Values estimated by a neural network for possibly hypothetical materials (not simulated directly).

In5Ga10Co18Ge3 (I4), Ge_Ga + Ga_Ge antisite pair, charge: 0 / ML-r²SCAN / antisite pair formation energy (nearby sites) 0.0 eV